Mn4MgCuO8 [#1] by ML-DFT-r2SCAN → mh* 3.1 mₑ